# Properties predicted by machine learning (not calculations)

| Formula | Symmetry | Method | Result |
|---|---|---|---|
| tetragonal ThYb3GeH8 | I4/mmm | ML-r2SCAN | shear modulus 44.0 GPa |
| (101)-oriented orthorhombic HfTl2O3 surface | Pnma | ML-r2SCAN+rVV10 | ionization energy 4.88 eV |